Estimates, from a fitted model

ML-estimated energy gap [eV]:
Ba0.96Ca0.04B2H2O5 6.33
Hg3I2Te2Cl8 2.75
InSb0.95Bi0.05 0.16
La0.1Ce1.9NCl3 3.23
ErLaSSeO 2.61
TlY0.15P1.85AsSe6 1.77
Sn3BeCs2Se8 2.03
Sr0.9Ca0.1MgSnSe4 1.96
MnNa2Si2O6 4.80
Ti2CaSr2O7 3.40
Ba2NCl 2.01
Pb3Nd3(Cd3S7)2 1.81
Zn0.8939Hg0.0571Ag0.0141S 3.05
K2Te0.1Se0.9 1.91
ZrSe1.6S0.4O6 5.01
CuCrO3 0.54
ordered Cs1.5Na1.5Ce2O5 3.48
Rb3LiP2O6F2 7.35
MnYSbO 0.73
Bi2Se1.2O1.8 0.88
Tl2Ba3Se4 2.18
TlSbSe0.9S0.1Te 0.44
Ba3Si2Ag2O8 3.71
Mg4Ga2SiAg2O10 3.54
KTbS4 2.42
Pt3Nb2S8 1.18
Sn0.4TeIn0.6 0.47
Pb0.4Ba0.3Sr0.3Mo0.8W0.2O4 3.53
AsDySe3 (Pna21) 1.16
Ba0.92Sr5Tl0.08Te6 (C2/m) 3.21
K3Mg3AsP2 1.64
LiMnNO3 2.77